Values estimated by a neural network:

We ran ML-r²SCAN on hexagonal Hf3Zr3SnBi2 in P-62m, hexagonal and found that its plasma frequency ωp is 1.8 eV.
We ran ML-r2SCAN+rVV10 with HSE06 band edges on PrCd (100) (Pm-3m) on MgS (100) (Fm-3m) (remark: this method failed a lab check; 4f levels left out) and found that its Schottky barrier Φn is 0.5 eV.